# Predictions of a model fitted to DFT for possibly hypothetical materials (not simulated directly)

When Al on Ge's site in Be2Ge2As3P (C2) is calculated with an ML model of the study of a defect (r2SCAN, against HSE06's band edges) (remark: further charges may be stable), the E_form (mid-gap Fermi level, growth conditions favoring the defect) is 0.0 eV.
We ran ML-r²SCAN on lithium platinum germanide (Li2Pt2Ge) (C2/c, #15) and found that its electron-phonon resistivity at 300 K is 23 micro-ohm cm.